Formula	Symmetry	System	Theory	E_f (close antisite pair) [eV]
CaMoC2	P63/mmc, #194	Ca/Mo site exchange, charge: 0	ML-r2SCAN meta-GGA	3.91
In2Sn2O5	P21/c	In and Sn on each other's sites, charge: 0	ML-r²SCAN+rVV10	0.59
LaTiPt2Cu	I-4m2	Ti and Pt on each other's sites, charge: 0	ML-r2SCAN meta-GGA	1.44
LaMgNi2Ga2	P-3m1, #164	Mg/Ga site exchange, charge: 0	ML-r2SCAN meta-GGA	0.68
LaGdHf2O7	Imma	Gd and La on each other's sites, charge: 0	ML-r2SCAN meta-GGA	-0.03
Si4H8Cl2O3	P21/c, #14	Cl/O site exchange, charge: 0	ML-r²SCAN+rVV10	2.00
Ge2SeS3	P-6m2, #187	S/Se site exchange, charge: 0	ML-r²SCAN+rVV10	-0.09
Ag10GeTeSe4S2	P4/nmm, #129	Ge/Se site exchange, charge: 0	ML-r²SCAN+rVV10	2.03
HfTe	P-6m2, #187	Te/Hf site exchange, charge: 0	ML-r2SCAN meta-GGA	5.45
Zr6RhSb2	P-62m, #189	Zr/Rh site exchange, charge: 0	ML-r2SCAN meta-GGA	2.26
Ge4OS3	R3m, #160	Ge/O site exchange, charge: 0	ML-r²SCAN+rVV10	2.48
Sc13Ag2	P-1, #2	Ag/Sc site exchange, charge: 0	ML-r2SCAN meta-GGA	0.59